{"compound": "Mn6V9ZnP4O35", "space_group": "P2_1/c, No. 14", "method": "ML-r²SCAN+U", "mean electron mass [electron masses]": 16}
{"compound": "CaMg2Se3", "space_group": "P-3m1, No. 164", "method": "ML-DFT-r2SCAN", "mean electron mass [electron masses]": 0.4}
{"compound": "Mg2GeBr6", "space_group": "P-31m, No. 162", "method": "ML-r²SCAN+rVV10", "mean electron mass [electron masses]": 0.9}
{"compound": "Ga2HfF6", "space_group": "P-3m1", "method": "ML-r²SCAN+U+rVV10", "mean electron mass [electron masses]": 0.6}